| crystal | space group | functional | result |
|---|---|---|---|
| HfO2S2Si | P21, #4 | ML-HSE06, on the structure from r²SCAN+rVV10 | electronic contribution to the relative permittivity at the HSE06 level 4.71 |
| Mo5O14 | P-1, #2 | ML-HSE06 | electronic part of the relative permittivity (ε_el) 6.29 |
| GaSiTe | P63mc, #186 | ML-HSE06 | electronic part of the relative permittivity (ε_el) 9.0 |
| H2SO4 | P21/c | ML-HSE06 | electronic part of the relative permittivity (ε_el) 2.23 |